Surrogate-model predictions

Within estimated r2SCAN+rVV10, tetragonal TiAl3(001) grown on pyrochlore Bi2Ir2O7(100) is found to have a W_sep of 3.12 J m⁻².
Within estimated r2SCAN+rVV10, Pm-3m Ca3BiN(100) on F-43m BAs(110) is found to have a W_sep of 1.64 J m⁻².
Within estimated r2SCAN+rVV10, γ-Ni(111) grown on rhombohedral NiS(11-20) is found to have a W_sep of 2.64 J m⁻².
Within estimated r2SCAN+rVV10, hexagonal Hf(10-11) grown on orthorhombic K2Se3(110) (remark: this method failed a lab check: work of separation) is found to have a W_sep of 2.47 J m⁻².
a Ba(110)/spinel-structured MgGa2O4(001) stack was studied in estimated r2SCAN+rVV10 (remark: this method failed a lab check: a work of adhesion's change between two substrates), where its W_sep equals 1.17 J m⁻².
β-Mn-type Mo3Al2C(100) grown on cubic KCl(100) was studied in estimated r2SCAN+rVV10 (remark: this method failed a lab check: work of separation), where its W_sep equals 0.54 J m⁻².
P6/mmm AlB2(0001) on Cmcm ZrSi2(010) was studied in estimated r2SCAN+rVV10, where its W_sep equals 3.83 J m⁻².
tetragonal MoO2(100) grown on tetragonal Sr4As2O(001) was studied in estimated r2SCAN+rVV10 (remark: this method failed a lab check: work of separation), where its W_sep equals 1.12 J m⁻².